compound, symmetry, case, theory, remark, result
lead fluoride (110)/trigonal silica (10-10) heterointerface, -, -, ML-r2SCAN+rVV10 with HSE06 band edges, -, VBM of PbF2 relative to SiO2 1.06 eV
amorphous indium zinc scandium oxide (In0.57Zn0.36Sc0.07O1.32), -, -, ML-r²SCAN, a learned potential made the glass, zero-frequency dielectric constant 15.4
PbPtBr6, P-31c, -, ML-r2SCAN+rVV10, -, predicted bandgap 1.55 eV
tetragonal V2Mn (112) surface, I4/mmm, -, ML-r²SCAN, -, E_vac − EF 3.83 eV
hexagonal Ru, P63/mmc, dilute Ge impurity, ML-r²SCAN, -, enthalpy of solution from the pure element 0.22 eV
orthorhombic CoCu47Sn16, Pmmm, -, ML-r²SCAN, -, formation energy from the elements 0.04 eV atom⁻¹
tetragonal SrRuGe, P4/nmm, "neutral Ru vacancy defect (Vac_{Ru}), μ_Ru at the Ru-rich limit", ML-r²SCAN, -, energy of formation 1.28 eV
rhombohedral Li3Al6Cu3PdRh, R-3m, -, ML-r²SCAN, -, predicted bandgap 0.00 eV
Ca3UN4, R3m, -, ML-r²SCAN, -, effective mass (holes) 2.61 m0
FeCo4Au, P3m1, -, ML-r²SCAN, -, bulk modulus B 186 GPa
orthorhombic Y3AlS6, Cmc21, S vacancy defect (Vac_{S}), ML-HSE06, further charges may be stable, charge-state transition level (+1/0) referenced to the VBM 2.91 eV
amorphous Si25Sr18.6Al1.8O21.3N33.3, -, -, ML-r2SCAN+rVV10, a learned potential made the glass, mass density 3.69 g cm⁻³
hexagonal Ti, P63/mmc, dilute Si impurity, ML-r²SCAN, -, enthalpy of solution from the pure element -1.37 eV
orthorhombic Cu2Cr3HfS8, Pmna, "Cr–Hf exchange defect, charge: 0", ML-r²SCAN, -, formation energy of a close antisite pair -0.05 eV
orthorhombic Ba2RhPdSn4, Amm2, -, ML-r²SCAN, -, bulk modulus B 55 GPa
orthorhombic Zr4Ga6Co3Ni6, Pmm2, -, ML-r²SCAN, -, formation energy from the elements -0.49 eV atom⁻¹
TiV2GaC2, P63/mmc, -, ML-r²SCAN, -, formation energy from the elements -0.76 eV atom⁻¹
BaCuO2, C2/m, -, ML-HSE06, -, predicted bandgap 3.04 eV
Ti2CCl2/1L-TiS3, -, -, ML-r2SCAN+rVV10, -, unrelaxed separation energy per unit area 0.28 J/m^2
amorphous Hf19.9Zr11.4Al4.3O55.4N9, -, -, ML-r2SCAN with HSE06's shift, a learned potential made the glass; this method failed a lab check, predicted optical band gap Eg from the Tauc plot 4.04 eV
MgSn(LaO3)2, R-3, (10-17) surface, ML-r²SCAN, -, surface energy per unit area 1.32 J/m^2
"zinc metatitanate (0001)/thorium dioxide (111) heterointerface, lattice match 3", -, -, ML-r2SCAN+rVV10 with HSE06 band edges, -, VBM of ZnTiO3 relative to ThO2 -0.14 eV
monoclinic BaTiGeO5, C2/c, -, ML-r²SCAN, -, low-frequency dielectric constant 42.7
GdCoTeO6, P-31c, -, ML-r2SCAN+U, -, effective mass (holes) 6.5 m0
tetragonal HoB4, P4/mbm, -, "ML-r2SCAN, from the Fermi surface", -, average plasma frequency 3.44 eV
In0.75Al0.25As0.75Sb0.25/Si0.03125Ge0.96875 heterojunction grown on InP(001), -, -, ML-HSE06 + SOC, this method failed a lab check, CBM of Si0.03125Ge0.96875 relative to In0.75Al0.25As0.75Sb0.25 -0.06 eV
amorphous Si23.1Sn12.3Ti3.1O30.8N30.8, -, -, ML-r2SCAN+rVV10, a learned potential made the glass, Young's modulus 126 GPa
orthorhombic Ge3Ce4Zr3O20, Pmm2, -, ML-HSE06, -, formation energy from the elements -2.97 eV atom⁻¹
Rb3AgTe2, P21/c, "neutral Rb vacancy, Rb-rich", ML-r2SCAN+rVV10, -, energy of formation 2.88 eV
orthorhombic In2TiO5, Pnma, Ti-site Al (Al_{Ti}), ML-r2SCAN with HSE06 band edges, further charges may be stable, charge-state transition level (+1/0) referenced to the VBM 1.05 eV
amorphous Al22.1Si18.8O35.4N23.6, -, -, ML-r²SCAN, a learned potential made the glass, energy of formation (E_form) -2.21 eV atom⁻¹
hexagonal Sc3IrGa3Si2, P-62m, -, ML-r²SCAN, -, free-carrier plasma frequency 2.89 eV